Estimated by a model fitted to DFT

Crystal	Method	Remark	Ideal work of separation [J m-2]
fcc Co (100) on TiAl3 (112)	estimated r2SCAN+rVV10	-	3.98
IrGe4 (10-11) on SrS (100)	estimated r2SCAN+rVV10	this method failed a lab check: work of separation	0.68
Pb3O4 (110) on hexagonal CdS (10-10)	estimated r2SCAN+rVV10	-	0.43
NiPS3 (001) on Mg3Nb6O11 (0001)	estimated r2SCAN+rVV10	-	1.1
IrGe (001) on ThNi2 (10-10)	estimated r2SCAN+rVV10	-	3.54
Cmcm YGe(001) on Amm2 La4O4Se3(100)	estimated r2SCAN+rVV10	this method failed a lab check: work of separation	1.15
Mo3B2 (201) on Ti3Se4 (10-10)	estimated r2SCAN+rVV10	-	2.14
Im-3m K(110) on Pnma YAlO3(001)	estimated r2SCAN+rVV10	this method failed a lab check: work of separation	0.54
Pnma TiSi(001) on Cmcm HfGe2(010)	estimated r2SCAN+rVV10	-	2.74
PtSb (10-10) on BaZnF4 (010)	estimated r2SCAN+rVV10	this method failed a lab check: work of separation	0.29
Fd-3m NdPt2(110) on Pnma GdGaO3(100)	estimated r2SCAN+rVV10	this method failed a lab check: work of separation	2.14
rock salt-type NaF (001) with a Pd (001) overlayer	estimated r2SCAN+rVV10	this method failed a lab check: a work of adhesion's change between two substrates	0.46
Ag(001) on Si-ended La2SiO5(010) (X1 oxyorthosilicate structure)	estimated r2SCAN+rVV10	this method failed a lab check: a work of adhesion's change between two substrates	0.65
ZrGe (110) on Ca3Ti2O7 (100)	estimated r2SCAN+rVV10	this method failed a lab check: work of separation	1.16
C40-type TaSi2 (11−21) with a Cu (001) overlayer	estimated r2SCAN+rVV10	this method has passed no lab check, and failed one on pairs that react	3.18
ScRh3 (111) on ScAs (100)	estimated r2SCAN+rVV10	-	2.51
BN (0001) (layered boron nitride type) with a Sr (111) overlayer	estimated r2SCAN+rVV10	this method failed its lab check	0.26
Co2MnSi (211) on WSe2 (0001)	estimated r2SCAN+rVV10	this method failed a lab check: work of separation	0.78
NbGe2 (0001) on MgMoN2 (0001)	estimated r2SCAN+rVV10	this method failed a lab check: work of separation	1.95
Zr2Se (010) on Cu2SnTe3 (010)	estimated r2SCAN+rVV10	-	2.06
Mo-ended rhombohedral MoB2-type MoB2 (0001) with an AgMg (110) overlayer	estimated r2SCAN+rVV10	this method has passed no lab check, and failed one on pairs that react	3.07
P63/mmc TaS2(0001) on Fm-3m RbF(100)	estimated r2SCAN+rVV10	this method failed a lab check: work of separation	0.29
monoclinic MoO2 (10-1) on WC (11-20)	estimated r2SCAN+rVV10	-	3.62
Fm-3m HfN(100) on Im-3m K(110)	estimated r2SCAN+rVV10	-	0.41